## tetragonal In₂SnO₅ (I4₁/amd)
ML-DFT (r2SCAN) results
hole effective mass mh*: 3.08 mₑ

## hexagonal Th₃ScCo₄Ge₄ (P6₃/mcm), (10-12) face
ML-RPBE results
RPBE ΔE_ads(*N): -1.39 eV